Crystal & Symmetry & Method & Elastic constant (C13) [GPa] \\
\hline
Ru$_2$SnZn$_3$Mn$_3$O$_{18}$ & R3m, no. 160 & ML-DFT (r2SCAN) & 100 \\
Sc5LiGa4 & P4/mmm & ML-DFT (r2SCAN) & 64 \\
Al$_4$Ni$_2$YCa & Amm2, no. 38 & ML-DFT (r2SCAN) & 41 \\
Ga$_2$ZnTe$_2$S$_2$ & Pm, no. 6 & ML-DFT (r2SCAN) & 22 \\
Co$_4$AgCa$_2$Si$_3$ & P$\bar{4}$m2, no. 115 & ML-DFT (r2SCAN) & 76 \\
V$_2$LaCsO$_7$ & P6$_3$/mmc, no. 194 & ML-DFT (r2SCAN) & 29 \\
LaAg2Au4 & I4/mmm & ML-DFT (r2SCAN) & 80 \\
Ag2In2OS3 & C2 & ML-r2SCAN+rVV10 and r2SCAN & 51 \\
SnNi$_6$Mg$_5$ & Cmmm, no. 65 & ML-DFT (r2SCAN) & 89 \\
K$_2$MnSe$_2$O$_6$ & C2/m, no. 12 & ML-r2SCAN+U & 22 \\
ErHSe & P-6m2 & ML-DFT (r2SCAN) & 48 \\
Mg$_2$HfNi & R3m, no. 160 & ML-DFT (r2SCAN) & 37 \\
Rh$_2$Au & P6$_3$/mmc, no. 194 & ML-DFT (r2SCAN) & 148 \\
Ba$_3$AsN & P6$_3$/mmc, no. 194 & ML-r2SCAN+rVV10 & 16 \\
In$_2$Pd$_5$Ba & Immm, no. 71 & ML-DFT (r2SCAN) & 67 \\
Au$_{12}$Rh$_4$Cu$_5$Ga$_2$Al$_3$ & P4/mmm, no. 123 & ML-DFT (r2SCAN) & 152 \\
Sr6P5Te & C2/m & ML-DFT (r2SCAN) & 25 \\
LaCdPSe & P-3m1 & ML-r2SCAN+rVV10 & 31 \\
Ba4SrMg5 & P4/mmm & ML-DFT (r2SCAN) & 14 \\
CrSr$_2$GeO$_6$ & C2/m, no. 12 & ML-r2SCAN+U & 120 \\
Zr$_3$LaSb$_4$ & P4/mmm, no. 123 & ML-DFT (r2SCAN) & 50 \\
Nb$_5$Al$_4$Ti & P4/mmm, no. 123 & ML-DFT (r2SCAN) & 127 \\
Ga$_5$Ni$_4$V & P4/mmm, no. 123 & ML-DFT (r2SCAN) & 147 \\
Mg2Zr3BeAuC3 & P-6m2 & ML-DFT (r2SCAN) & 61 \\
Sc$_2$Co$_2$Sr$_3$O$_5$S$_2$ & P$\bar{1}$, no. 2 & ML-DFT (r2SCAN) & 57 \\
Cr$_2$AsSe$_4$ & P4/nnc, no. 126 & ML-r2SCAN+rVV10 & 37 \\
MnCu2P2 & P-1 & ML-DFT (r2SCAN) & 59 \\
Mo$_6$Cu$_6$MnHf$_{10}$ & P$\bar{3}$m1, no. 164 & ML-DFT (r2SCAN) & 103 \\
ZnCu$_3$Ni$_4$ & I4/mmm, no. 139 & ML-DFT (r2SCAN) & 172 \\
LaCo2Si7P16Ru7 & P4/mmm & ML-DFT (r2SCAN) & 93 \\
VTa$_2$O$_2$S$_4$ & R3m, no. 160 & ML-r2SCAN+rVV10 & 14 \\
W$_3$Se$_4$O$_{16}$ & P2$_1$/c, no. 14 & ML-r2SCAN+U & 20 \\